Machine-learning estimates, not calculations

## RbO (001) (Immm) on Mg₂NF (001) (I4₁/amd)
ML-estimated r2SCAN+rVV10 results
work of interfacial separation: 0.29 J m-2

## SrMg₂Bi₂ (0001) (P3̄m1) on Rb₂Se (111) (Fm3̄m)
ML-estimated r2SCAN+rVV10 results
work of interfacial separation: 0.49 J m-2

## P63/mmc Os(0001) on R-3 CaSnO3(10-14)
ML-estimated r2SCAN+rVV10 results
remark: this method failed a lab check: work of separation
work of interfacial separation: 1.7 J m-2

## I4/mcm Mo2B(101) on Cmcm ZrSi(010)
ML-estimated r2SCAN+rVV10 results
work of interfacial separation: 3.77 J m-2

## HfSi₂ (010) (Cmcm) on NbO (100) (Pm3̄m)
ML-estimated r2SCAN+rVV10 results
work of interfacial separation: 3.91 J m-2

## TiAlN₂ (001) (P4/mmm) [rock salt (100)] on HoMg (100) (Pm3̄m)
ML-estimated r2SCAN+rVV10 results
work of interfacial separation: 2.22 J m-2

## Pt₂Si (100) (I4/mmm) on InS (010) (Pnnm)
ML-estimated r2SCAN+rVV10 results
remark: this method failed a lab check: work of separation
work of interfacial separation: 1.45 J m-2

## MgV₂O₆ (101̄) (C2/m) on CuInO₂ (011̄2) (R3̄m)
ML-estimated r2SCAN+rVV10 results
work of interfacial separation: 0.77 J m-2

## C2/m TaTe2(20-1) on P6/mmm ZrB2(0001)
ML-estimated r2SCAN+rVV10 results
work of interfacial separation: 2.13 J m-2

## Hf₅Si₃ (101̄1) (P6₃/mcm) on AlInP₂ (100) (P4̄m2) [zincblende (110)]
ML-estimated r2SCAN+rVV10 results
remark: this method failed a lab check: work of separation
work of interfacial separation: 2.19 J m-2

## HoTe (100) (Fm3̄m) on ErSb (100) (Fm3̄m)
ML-estimated r2SCAN+rVV10 results
work of interfacial separation: 1.43 J m-2

## Cmc21 Sr2Nb2O7(010) on Pnma CaSnO3(100)
ML-estimated r2SCAN+rVV10 results
work of interfacial separation: 1.19 J m-2

## SiO₂ (001) (I4̄2d) on PtS (001) (P4₂/mmc)
ML-estimated r2SCAN+rVV10 results
work of interfacial separation: 1.25 J m-2

## TiAl₃ (101) (I4/mmm) on KI (110) (Fm3̄m)
ML-estimated r2SCAN+rVV10 results
remark: this method failed a lab check: work of separation
work of interfacial separation: 0.47 J m-2

## Fm-3m Au(110) on Cmcm Zr3AlN(021)
ML-estimated r2SCAN+rVV10 results
work of interfacial separation: 3.68 J m-2

## Pnma Fe3C(110) on P63/mmc Tc(0001)
ML-estimated r2SCAN+rVV10 results
work of interfacial separation: 4.83 J m-2

## GaF₃ (011̄2) (R3̄c) on MgTiO₃ (011̄2) (R3̄)
ML-estimated r2SCAN+rVV10 results
work of interfacial separation: 1.7 J m-2

## P4/mmm FePt(101) on Fd-3m ZrMo2(100)
ML-estimated r2SCAN+rVV10 results
work of interfacial separation: 3.82 J m-2

## PdGa (100) (P2₁3) on Ba₂NF (011̄2) (R3̄m)
ML-estimated r2SCAN+rVV10 results
remark: this method failed a lab check: work of separation
work of interfacial separation: 0.68 J m-2

## AlSb (110) (F4̄3m) on Cu₂CdGeTe₄ (110) (I4̄2m)
ML-estimated r2SCAN+rVV10 results
work of interfacial separation: 0.81 J m-2

## Nb₅Se₄ (110) (I4/m) on ScSe (100) (Fm3̄m)
ML-estimated r2SCAN+rVV10 results
work of interfacial separation: 0.72 J m-2

## RbHoSe₂ (112̄0) (R3̄m) on RbNdO₂ (0001) (R3̄m)
ML-estimated r2SCAN+rVV10 results
work of interfacial separation: 0.44 J m-2

## Pm-3m Ti3AlN(111) on P3121 GeO2(10-10)
ML-estimated r2SCAN+rVV10 results
remark: this method failed a lab check: work of separation
work of interfacial separation: 3.96 J m-2

## Fd-3m TiW(111) [bcc (111)] on I4/mmm CaO2(001)
ML-estimated r2SCAN+rVV10 results
remark: this method failed a lab check: work of separation
work of interfacial separation: 9.27 J m-2